Estimates, from a fitted model

Properties of LiAs(PS3)2
ML-estimated melting point T_m: 647 kelvin
> what's the room-temperature ML-estimated thermal conductivity of Hf0.15La2O7Zr1.85?
4.31 W m⁻¹ K⁻¹